This document contains no calculations or measurements, only machine-learned estimates of what each named method would give. Some random noise has been added.

Here the segregation energy per atom (most stable interface position minus a position inside the semiconductor) for the silver interstitial at the interface between Pd (fcc) and Si(110) (remark: an idealized interface) is given by ML-DFT (r2SCAN) as -2.6 eV.
If you need the relaxed work of separation (cost per unit area of detaching the film, with the impurity on the more favourable face) for Pd(001) on BaO-terminated cubic perovskite-type BaTiO3(001) with 3.8e14 sulfur atoms per square centimetre where the two meet (remark: not checked against measurements), ML-DFT (r2SCAN) gives 0.4 J m-2.
The best-site segregation energy obtained with ML-DFT (r2SCAN) for an extra scandium atom between lattice sites located at the Si(110)/ScGe boundary (remark: an idealized interface) is -2.52 eV.
Q: What is the ML-DFT (r2SCAN) segregation energy for an extra zinc atom between lattice sites at the interface that Si(111) forms with Mg (remark: an idealized interface)? A: about -2.0 eV.
For a system consisting of a defect pair of an interstitial H atom and a Br-for-Si substitution in zinc-blende Si0.5Ge0.5 (ordered alloy), the ML-hybrid DFT (HSE06) binding energy (positive if bound) for neutral pair from neutral constituents is about 2.53 eV.
For the E_b (positive = bound) for neutral pair from neutral constituents for a complex of a Cr-for-Cu substitution and a C-for-O substitution in Cu2 O1 (Pn-3m), the ML-hybrid DFT (HSE06) value is about 1.9 eV.
Within ML-DFT (r2SCAN), the solute segregation energy (energy with the dopant at its preferred interface site less that with it in the semiconductor) for sulfur occupying one Si site at the plane of contact between Ir2Si and SiGe(001) (remark: an idealized interface) comes to -1.5 eV.
